# Predictions of a model fitted to DFT for known or invented materials (not first-principles results)

Calculations on Ca$_{2}$SnO$_{4}$(010) with an AuZn(110) overlayer with ML-r²SCAN+rVV10 with HSE06 band edges (remark: this method failed a lab check) yield an electron barrier of 1.21 eV. Calculations on trigonal Rb$_{2}$KH$_{3}$ (P-3m1, trigonal) with ML-DFT-HSE06 yield an estimated band gap of 3.97 eV. With ML-r²SCAN+rVV10, we obtain for bilayer Li$_{2}$MoS$_{4}$ (remark: this method failed a lab check) a work of separation of 0.193 J/m². Calculations on TiZn3 on CdTe(110) with ML-r²SCAN with HSE06 band edges (remark: this method failed a lab check) yield an electron barrier of 0.10 eV. With ML-DFT-r2SCAN, we obtain for orthorhombic V$_{2}$Ba$_{3}$N$_{4}$ (Imma, orthorhombic) an energy of formation of -1.06 eV per atom. With ML-r²SCAN+rVV10, we obtain for Ti3NbSn4 (R-3m) a shear modulus of 48.0 GPa. With ML-DFT-r2SCAN, we obtain for tetragonal AlRu$_{2}$Ti (I4/mmm, tetragonal) a plasma frequency of 4.82 eV. With ML-HSE06 + spin-orbit coupling, we obtain for the GaAsSb (75% Sb)/Al$_{0.3125}$Ga$_{0.6875}$As$_{0.5}$Sb$_{0.5}$ heterojunction, coherently strained to (110)-oriented In$_{0.555}$Ga$_{0.445}$As (remark: this method failed a lab check) an electron barrier from the first layer into the second of 0.07 eV.